# Properties predicted by machine learning for possibly hypothetical materials

[ML-GGA-PBEsol] BaCa2LaRh (space group P4/mmm): estimated band gap = 0.0 eV
[ML-r2SCAN and r2SCAN+rVV10] F2Te2Se (space group R3m): high-frequency relative permittivity = 10